A fitted model's guesses for known or invented materials (not simulated directly)

ML-r²SCAN+rVV10 with HSE06 band edges run on oP₁₀-CrB₄(101) on a trigonal La₂O₃(011̄1) substrate (remark: this method failed a lab check) finished: electron barrier = 2.2 eV
ML-r²SCAN+rVV10 with HSE06 band edges run on hexagonal YSi₂(101̄1) on a hexagonal CaIn₂P₂(0001) substrate (remark: this method failed a lab check) finished: electron barrier = 1.1 eV
ML-r²SCAN+rVV10 with HSE06 band edges run on face-centered cubic Al(100) on a rhombohedral RbPrSe₂(0001) substrate (remark: this method failed a lab check; 4f levels left out) finished: electron barrier = 2.4 eV
ML-r²SCAN+rVV10 with HSE06 band edges run on hexagonal Cr₂AlC(0001) on a tetragonal Cu₂ZnSiTe₄(001) substrate (remark: this method failed a lab check) finished: electron barrier = 0.6 eV
ML-r²SCAN+rVV10 with HSE06 band edges run on monoclinic NbSe₃(101̄) on a trigonal MgBe₂N₂(101̄1) substrate (remark: this method failed a lab check) finished: electron barrier = 4.7 eV
ML-r²SCAN+rVV10 with HSE06 band edges run on tetragonal VNi₃(001) on a tetragonal LaCuOSe(102) substrate (remark: this method failed a lab check) finished: electron barrier = 1.3 eV
ML-r²SCAN+rVV10 with HSE06 band edges run on P63/mmc Ta2GaC(0001) on P-4m2 InGaP2(100) [zincblende (110)] (remark: this method failed a lab check) finished: electron barrier = 0.6 eV
ML-r²SCAN+rVV10 with HSE06 band edges run on Fm-3m Au(100) on R3c BiFeO3(11-20) (remark: this method failed a lab check) finished: electron barrier = 1.3 eV
ML-r²SCAN+rVV10 with HSE06 band edges run on 3C-Ag(100) on a sulvanite-type Cu₃TaTe₄(100) substrate (remark: this method failed a lab check) finished: electron barrier = 0.5 eV
ML-r²SCAN+rVV10 with HSE06 band edges run on hexagonal TaSi₂(0001) on a rhombohedral RbYS₂(101̄4) substrate (remark: this method failed a lab check) finished: electron barrier = 0.8 eV
ML-r²SCAN+rVV10 with HSE06 band edges run on orthorhombic Hf₃AlN(001) on an orthorhombic CaZrO₃(010) substrate (remark: this method failed a lab check) finished: electron barrier = 1.2 eV
ML-r²SCAN+rVV10 with HSE06 band edges run on NaCl-type ThP(100) on an orthorhombic Ba₅Sb₄(001) substrate (remark: this method failed a lab check) finished: electron barrier = 0.2 eV
ML-r²SCAN+rVV10 with HSE06 band edges run on delafossite PtCoO₂(0001) on a cubic CuI(110) substrate (remark: this method failed a lab check) finished: electron barrier = 1.4 eV
ML-r²SCAN+rVV10 with HSE06 band edges run on rhombohedral Y₂C(101̄4) on a cubic KCl(100) substrate (remark: this method failed a lab check) finished: electron barrier = 0.7 eV
ML-r²SCAN+rVV10 with HSE06 band edges run on orthorhombic Cr₃C₂(001) on an orthorhombic Ag₂BaSnSe₄(010) substrate (remark: this method failed a lab check) finished: electron barrier = 0.7 eV
ML-r²SCAN+rVV10 with HSE06 band edges run on hexagonal NdGa₂(101̄1) on a hexagonal LiO(101̄0) substrate (remark: this method failed a lab check; 4f levels left out) finished: electron barrier = 1.8 eV